Approximate values from a learned model for materials that may not exist (not simulated directly).

ML-r2SCAN, quasi-harmonic to first order run on Bi3Al5O12 (space group Ia-3d, cubic) finished: direction-averaged linear expansion coefficient αL(300 K) computed with the r2SCAN functional = 10.4 ×10⁻⁶ K⁻¹
ML-r2SCAN, quasi-harmonic to first order run on Sc2Cu17 (space group P63/mmc) finished: direction-averaged linear expansion coefficient αL(300 K) computed with the r2SCAN functional = 14.8 ×10⁻⁶ K⁻¹
ML-r2SCAN, quasi-harmonic to first order run on tetragonal CuCr2O4 (space group I4_1/amd, tetragonal) finished: direction-averaged linear expansion coefficient αL(300 K) computed with the r2SCAN functional = 7.9 ×10⁻⁶ K⁻¹
ML-r2SCAN, quasi-harmonic to first order run on MgAl2 (space group Fd-3m, cubic) finished: direction-averaged linear expansion coefficient αL(300 K) computed with the r2SCAN functional = 17.9 ×10⁻⁶ K⁻¹
ML-r2SCAN run on Ba2CoZn4 (space group I4/mmm, tetragonal) finished: average linear thermal expansivity at room temperature = 17.1 ×10⁻⁶ K⁻¹
ML-r2SCAN+rVV10, quasi-harmonic to first order run on SrRh2Zr2 (space group C2/c, monoclinic) finished: direction-averaged linear expansion coefficient αL(300 K) computed with the r2SCAN functional = 8.5 ×10⁻⁶ K⁻¹
ML-r2SCAN, quasi-harmonic to first order run on AgZn(SeO4)2 (space group C2/m, monoclinic) finished: direction-averaged linear expansion coefficient αL(300 K) computed with the r2SCAN functional = 13.5 ×10⁻⁶ K⁻¹
ML-r2SCAN, quasi-harmonic to first order run on Ba2Ir3Al (space group R-3m, rhombohedral) finished: direction-averaged linear expansion coefficient αL(300 K) computed with the r2SCAN functional = 12.1 ×10⁻⁶ K⁻¹
ML-r2SCAN, quasi-harmonic to first order run on LiLaY3InPt6 (space group P-42m, tetragonal) finished: direction-averaged linear expansion coefficient αL(300 K) computed with the r2SCAN functional = 13.3 ×10⁻⁶ K⁻¹
ML-r2SCAN, quasi-harmonic to first order run on Cr2Co (space group Cmcm, orthorhombic) finished: direction-averaged linear expansion coefficient αL(300 K) computed with the r2SCAN functional = 11.8 ×10⁻⁶ K⁻¹
ML-r2SCAN, quasi-harmonic to first order run on NbFe3Ga2 (space group P-3m1, trigonal) finished: direction-averaged linear expansion coefficient αL(300 K) computed with the r2SCAN functional = 12.6 ×10⁻⁶ K⁻¹
ML-r2SCAN+rVV10, quasi-harmonic to first order run on PrPbAu (space group Cmcm, orthorhombic) finished: direction-averaged linear expansion coefficient αL(300 K) computed with the r2SCAN functional = 15.0 ×10⁻⁶ K⁻¹
ML-r2SCAN, quasi-harmonic to first order run on Y6SiO4 (space group Cmcm, orthorhombic) finished: direction-averaged linear expansion coefficient αL(300 K) computed with the r2SCAN functional = 10.5 ×10⁻⁶ K⁻¹
ML-r2SCAN run on Sc2Zn16Ge (space group R3m, rhombohedral) finished: average linear thermal expansivity at room temperature = 18.9 ×10⁻⁶ K⁻¹
ML-r2SCAN run on Y2AlGe (space group Amm2, orthorhombic) finished: average linear thermal expansivity at room temperature = 10.4 ×10⁻⁶ K⁻¹
ML-r2SCAN run on MnAlV (space group P6/mmm, hexagonal) finished: average linear thermal expansivity at room temperature = 11.6 ×10⁻⁶ K⁻¹
ML-r2SCAN+rVV10 run on W2SeSO2 (space group P-1, triclinic) finished: average linear thermal expansivity at room temperature = 6.0 ×10⁻⁶ K⁻¹
ML-r2SCAN, quasi-harmonic to first order run on NaLiV6C8 (space group P-62m, hexagonal) finished: direction-averaged linear expansion coefficient αL(300 K) computed with the r2SCAN functional = 8.9 ×10⁻⁶ K⁻¹
ML-r2SCAN, quasi-harmonic to first order run on CeTh5Be2O14 (space group P-1) finished: direction-averaged linear expansion coefficient αL(300 K) computed with the r2SCAN functional = 8.6 ×10⁻⁶ K⁻¹
ML-r2SCAN+rVV10 run on KSe (space group R3m, rhombohedral) finished: average linear thermal expansivity at room temperature = 27.8 ×10⁻⁶ K⁻¹
ML-r2SCAN run on BaLa2PdO5 (space group P4/mbm, tetragonal) finished: average linear thermal expansivity at room temperature = 12.4 ×10⁻⁶ K⁻¹
ML-r2SCAN run on MnCoGe (space group P-3m1) finished: average linear thermal expansivity at room temperature = 15.9 ×10⁻⁶ K⁻¹
ML-r2SCAN run on Ba2Ga7Sn (space group P-4m2, tetragonal) finished: average linear thermal expansivity at room temperature = 17.4 ×10⁻⁶ K⁻¹
ML-r2SCAN, quasi-harmonic to first order run on Li2GeO3 (space group Cmc2_1, orthorhombic) finished: direction-averaged linear expansion coefficient αL(300 K) computed with the r2SCAN functional = 13.8 ×10⁻⁶ K⁻¹
ML-r2SCAN+rVV10, quasi-harmonic to first order run on CaMgMo6S8 (space group P-1) finished: direction-averaged linear expansion coefficient αL(300 K) computed with the r2SCAN functional = 10.9 ×10⁻⁶ K⁻¹
ML-r2SCAN, quasi-harmonic to first order run on YRe6 (space group Pm-3m, cubic) finished: direction-averaged linear expansion coefficient αL(300 K) computed with the r2SCAN functional = 4.8 ×10⁻⁶ K⁻¹
ML-r2SCAN+rVV10, quasi-harmonic to first order run on Rb2SnSe2S (space group C2/m, monoclinic) finished: direction-averaged linear expansion coefficient αL(300 K) computed with the r2SCAN functional = 27.2 ×10⁻⁶ K⁻¹
ML-r2SCAN run on Zr2Si (space group I4/mcm, tetragonal) finished: average linear thermal expansivity at room temperature = 7.0 ×10⁻⁶ K⁻¹
ML-r2SCAN run on Mn4ON3 (space group Pm-3m, cubic) finished: average linear thermal expansivity at room temperature = 10.1 ×10⁻⁶ K⁻¹
ML-r2SCAN run on YSc2Ga2N5 (space group Cmmm, orthorhombic) finished: average linear thermal expansivity at room temperature = 7.7 ×10⁻⁶ K⁻¹
ML-r2SCAN run on Ga8MnAs7 (space group F-43m) finished: average linear thermal expansivity at room temperature = 7.1 ×10⁻⁶ K⁻¹
ML-r2SCAN run on MgHgSi2N4 (space group I-4, tetragonal) finished: average linear thermal expansivity at room temperature = 4.3 ×10⁻⁶ K⁻¹